Note: every value here is a machine-learned estimate of the named method's result; none was calculated or measured. Some random noise has been added.

Estimated work of separation (relaxed, with the impurity staying on whichever surface gives the lower energy) for TiC(001) (rock salt structure) coated with RuAl(110), with S at 0.83 monolayer coverage at the boundary (remark: not checked against measurements) (ML-r2SCAN): 2.0 J/m².
With exchange and correlation described by ML-r2SCAN, the relaxed work of separation (impurity left on the energetically preferred surface) for Nb(110) on SrO-ended cubic perovskite-type SrTiO3(001) with N at 5.9 atoms per nm² where the two meet (remark: not checked against measurements) is 1.2 J/m².
For the interface between Pb(111) and MoSi2(001) (molybdenum disilicide structure) containing Mg at an areal density of 10.8 nm^-2 (remark: not checked against measurements), ML-r2SCAN gives the relaxed work of separation (cost per unit area of detaching the film, with the impurity on the more favourable face) as 1.3 J/m².
The dopant segregation energy (best interface site relative to the semiconductor interior, negative if the interface is preferred) that ML-r2SCAN assigns to Ga at a site normally held by Si at the interface of Ir on Si(001) (remark: an idealized interface) is -0.99 eV.
For reference, the ML-r2SCAN interface segregation energy for N on the Si sublattice where amorphous ErLaO3 meets Si(001) (remark: an idealized interface; a learned potential made the glass) is about -1.8 eV.
The relaxed separation energy per unit area for TiAl(101) on baddeleyite-type HfO2(-111) with S at 0.90 monolayer coverage trapped beneath the film (remark: not checked against measurements), according to ML-r2SCAN, is 0.1 J/m2.
